| Compound | Theory | Contact potential [eV] |
|---|---|---|
| hexagonal Ti (10-11) covered by tetragonal TiAl3 (101) | ML-r²SCAN+rVV10 | 0.45 |
| CrSi2-type TaGe2 (0001) covered by tetragonal TaAs (001), fit 4 | ML-r²SCAN+rVV10 | -0.04 |
| antifluorite Rh2P (100) covered by trigonal NiTe2 (0001) | ML-r²SCAN+rVV10 | -0.01 |
| hexagonal MnBi (10-11) covered by tetragonal Mo2N (001) | ML-r²SCAN+rVV10 | 0.10 |
| face-centered cubic Al (111) covered by orthorhombic CaAg (111) | ML-r²SCAN+rVV10 | -0.94 |
| cubic TaN (100) covered by tetragonal VNi3 (112) | ML-r²SCAN+rVV10 | 2.04 |
| tetragonal TiAl3 (101) covered by cubic Fe (100) | ML-r²SCAN+rVV10 | -0.54 |
| B2 SmRh (110) covered by body-centered cubic Li (100) | ML-r²SCAN+rVV10 | -0.38 |